Estimates from a network trained on simulations for real and hypothetical materials.

Task: estimate the ML-r2SCAN+rVV10 result for MoTe5O18 (P-3, No. 147) (remark: without LO-TO splitting).
Answer: maximum zone-center phonon frequency (no LO-TO splitting) 909 1/cm

Q: What does ML-r2SCAN with HSE06's shift give for a-In–Zn–Te (42 at.% In, 20 at.% Zn and 38 at.% Te) (remark: a learned potential made the glass; this method failed a lab check)?
A: The estimated optical band gap (Tauc) is 0.6 eV.

Task: estimate the ML-r²SCAN result for a single Bi ↔ V site swap in BiVO4 (Cmcm, No. 63) (charge: 0).
Answer: energy cost of swapping two nearby atoms 2.8 eV

Task: estimate the ML-GGA-PBEsol result for NiAu5 (C2/m, No. 12).
Answer: bulk modulus B_0 174 GPa